Estimated by a model fitted to DFT

## Zn(0001)/In(101)
surrogate r2SCAN+rVV10 results
ideal work of separation: 0.97 J/m²

## Ag3Sn(100)/YCu5(10-10)
surrogate r2SCAN+rVV10 results
ideal work of separation: 2.18 J/m²